crystal  space group  functional  remark  result
Zn(0001) on MgF2(101) (rutile structure)  -  ML-r²SCAN+rVV10 with HSE06 band edges  -  Schottky barrier to the conduction band 2.88 eV
ZrO2–crystalline Re3HfN4 interface  -  ML-r2SCAN  a learned potential made the glass; this method failed a lab check  effective gate work function φm,eff 4.34 eV
MgCu2O3  #225  ML-HSE06, on the structure from r²SCAN+U  -  high-frequency dielectric constant ε∞ 4.78
amorphous Si66Sr31Al3 oxide  -  ML-r2SCAN  a learned potential made the glass  ΔEf -3.07 eV per atom